Estimated by a model fitted to DFT

With estimated hybrid DFT (HSE06), we obtain for the complex formed by the Fe interstitial and a Sb atom occupying an In lattice site (Fe_i–Sb_In) in CuAu-I ordered In0.5Ga0.5As (an ordered alloy) an Eb (positive if bound) for Sb_In•• + Fe_i× → (Sb_In–Fe_i)•• of -0.01 eV.

With surrogate DFT (r2SCAN), we obtain for interstitial Bi diffusion in ordered ferroelectric Hf0.5Zr0.5O2 (q = +1) a migration barrier of 1.31 eV.

With ML-estimated hybrid DFT (HSE06), we obtain for the complex formed by the Mn interstitial and a N vacancy (Mn_i–V_N) in gallium nitride (GaN) an Eb (positive if bound) for V_N• + Mn_i• → (V_N–Mn_i)•• of 0.97 eV.

With ML-predicted DFT (r2SCAN), we obtain for vacancy-mediated Zr diffusion on the Si sublattice in 3C-SiC (q = 0) a migration barrier of 5.42 eV.

Calculations on the complex formed by the F interstitial and a Se atom occupying a Sb lattice site (F_i–Se_Sb) in gallium antimonide (GaSb) with ML-estimated hybrid DFT (HSE06) yield an Eb (positive if bound) for Se_Sb• + F_i′ → (Se_Sb–F_i)× of 0.46 eV.

Calculations on interstitial H diffusion in bulk 2H-MoS2 (q = +1) with ML-estimated hybrid DFT (HSE06) yield a migration barrier of 0.87 eV.

With ML-estimated hybrid DFT (HSE06), we obtain for the complex formed by a Te atom occupying an O lattice site and a K atom occupying a Ge lattice site (TeO–KGe) in rutile GeO2 (remark: shallow levels aren't counted) a trap level Et − Ev (+1/-1) of 1.75 eV.

Calculations on Ag on Ga's site next to Mo on Ga's site in zinc-blende GaAs [F-43m] with ML-hybrid DFT (HSE06) yield an Eb (positive if bound) for Fermi level at the conduction band minimum of -0.03 eV.

With surrogate hybrid DFT (HSE06), we obtain for the complex formed by the H interstitial and a Cu atom occupying a Be lattice site (H_i–Cu_Be) in wurtzite BeO [P63mc, hexagonal] an Eb (positive if bound) for neutral defects of 3.94 eV.

With ML-estimated hybrid DFT (HSE06), we obtain for the complex formed by a Zn atom occupying an Y lattice site and a P atom occupying an Y lattice site (ZnY–PY) in cubic Y2O3 (remark: shallow levels aren't counted) a trap level Et − Ev (+2/+1) of 0.82 eV.

Calculations on interstitial Co diffusion in garnet Y3Al5O12 (q = +1) with ML-hybrid DFT (HSE06) yield a migration barrier of 0.67 eV.

Calculations on the complex formed by a Ga vacancy and a Lu atom occupying a Ga lattice site (VGa–LuGa) in beta-Ga2O3 [C2/m, monoclinic] with ML-hybrid DFT (HSE06) (remark: shallow levels aren't counted) yield an acceptor ionization energy (0/-1) of 1.51 eV.

Calculations on vacancy-mediated Bi diffusion on the Si sublattice in fluorite-type CoSi2 with surrogate DFT (r2SCAN) yield a migration barrier of 2.31 eV.

Calculations on interstitial Cr diffusion in monoclinic HfO2 (q = +1) with ML-estimated DFT (r2SCAN) yield a migration barrier of 2.9 eV.

With ML-estimated hybrid DFT (HSE06), we obtain for Y on Al's site next to interstitial vanadium (V, which isn't a vacancy) in wurtzite AlN [P63mc] (remark: shallow levels aren't counted) an acceptor ionization energy (0/-1) of 5.19 eV.

Calculations on the complex formed by the H interstitial and the C interstitial (H_i–C_i) in monoclinic ZrO2 [P21/c, monoclinic] with estimated hybrid DFT (HSE06) (remark: shallow levels aren't counted) yield a trap level Et − Ev (+3/+1) of 2.62 eV.

With ML-hybrid DFT (HSE06), we obtain for interstitial C next to interstitial O in beta-Si3N4 [P63/m] (remark: shallow levels aren't counted) a trap level Et − Ev (-1/-2) of 3.53 eV.

With ML-predicted hybrid DFT (HSE06), we obtain for the complex formed by a Ta atom occupying a Zr lattice site and a Ba atom occupying a Zr lattice site (TaZr–BaZr) in ZrSiO4 [I41/amd, tetragonal] an Eb (positive if bound) for neutral defects of 4.19 eV.

Calculations on the complex formed by the C interstitial and a Be atom occupying an In lattice site (C_i–Be_In) in bixbyite In2O3 with ML-estimated hybrid DFT (HSE06) yield an Eb (positive if bound) for neutral defects of 3.73 eV.

Calculations on F on O's site next to interstitial Fe in α-Al2O3 [R-3c] with ML-predicted hybrid DFT (HSE06) (remark: shallow levels aren't counted) yield a trap level Et − Ev (+3/+2) of 2.67 eV.

Calculations on the complex formed by the Mn interstitial and substitutional Re (Mn_i–Re_Si) in Si with ML-hybrid DFT (HSE06) yield an Eb (positive if bound) for Re_Si× + Mn_i× → (Re_Si–Mn_i)× of 1.17 eV.

Calculations on the complex formed by a Ta atom occupying a Zn lattice site and a Ca atom occupying a Zn lattice site (TaZn–CaZn) in zinc-blende ZnS with surrogate hybrid DFT (HSE06) yield an Eb (positive if bound) for Ca_Zn× + Ta_Zn• → (Ca_Zn–Ta_Zn)• of 0.1 eV.

With ML-estimated hybrid DFT (HSE06), we obtain for the complex formed by a Sr atom occupying a W lattice site and a Ga atom occupying a W lattice site (SrW–GaW) in 2H-WS2 [P63/mmc, hexagonal] (remark: shallow levels aren't counted) a trap level Et − Ev (-2/-3) of 0.95 eV.

With ML-predicted hybrid DFT (HSE06), we obtain for B on C's site next to interstitial Na in C [Fd-3m] an Eb (positive if bound) for B_C′ + Na_i• → (B_C–Na_i)× of 1.25 eV.